A machine-learned model estimated all of the following values to approximate the stated functional; they are not calculations or measurements. Some random noise has been added.

Using ML-r2SCAN, we find that the segregation energy (minimum dopant energy over interface sites minus its energy within the semiconductor) for In on the Si sublattice at the interface of amorphous La2O3 on Si(001) (remark: an idealized interface; a learned potential made the glass) is -0.3 eV.
Based on ML-r2SCAN, the segregation energy (negative when the best interface site is more stable than a site inside the semiconductor) for Mg on the Si sublattice at the Si(111) face beneath a layer of PtSn (remark: an idealized interface) is estimated at -3.64 eV.
The table lists the ML-r2SCAN best-site segregation energy for the Al_Ge substitutional defect located at the Ge(111)/Ni3Ge (Cu3Au type) boundary (remark: an idealized interface) as -1.1 eV.
For the solute segregation energy (energy with the dopant at its preferred interface site less that with it in the semiconductor) for Sc at an interstitial site at the interface that Ge(001) forms with ZrSi2 (remark: an idealized interface), the ML-r2SCAN value is about -2.2 eV.
[ML-r2SCAN] The segregation energy per atom (most stable interface position minus a position inside the semiconductor) for a single In atom replacing Si at the interface of HfW2 on Si(110) (remark: an idealized interface) is -1.2 eV.
According to ML-r2SCAN, the best-site segregation energy for one Be atom in place of a host Ge atom at the junction of Er3Si5 (AlB2 type with ordered vacancies) and Ge(001) (remark: an idealized interface) equals -1.11 eV.
Within ML-r2SCAN, the interface segregation energy (lowest-energy interface site minus semiconductor bulk site) for substitutional As at the Ni2Ge (Co2Si type)/Ge(110) interface (remark: an idealized interface) comes to about -0.9 eV.
In the case of the TaIr3/Si(001) heterointerface hosting In at a site normally held by Si (remark: an idealized interface), the segregation energy per atom (most stable interface position minus a position inside the semiconductor) from ML-r2SCAN is -1.0 eV.
For a system consisting of one S atom in place of a host Si atom located at the SiGe(001)/amorphous HfO1.22N0.52 boundary (remark: an idealized interface; a learned potential made the glass), the ML-r2SCAN dopant segregation energy (positive if the dopant prefers the semiconductor interior to every interface site) is about -1.8 eV.
The table lists the ML-r2SCAN segregation energy (dopant energy at the best interface site minus that inside the semiconductor) for the Al interstitial at an interface site in the NiAl/Ge(110) stack (remark: an idealized interface) as about -2.4 eV.
With exchange and correlation described by ML-r2SCAN, the interface segregation energy (lowest-energy interface site minus semiconductor bulk site) for interstitial vanadium placed at the Os-on-Ge(001) interface (remark: an idealized interface) is -3.3 eV.
With ML-r2SCAN, the minimum segregation energy (interface minus semiconductor interior, at the most favourable site) for P at a site normally held by Si at the interface of BaGe on Si(111) (remark: an idealized interface) is -1.68 eV.
